# Machine-learning estimates for known or invented materials

W3Te2Se4 (space group P-6m2, No. 187), Nb at the W position (Nb_W) / ML-r²SCAN+rVV10 with HSE06 band edges (remark: further charges may be stable) / transition level above valence band (0/-1): 0.10 eV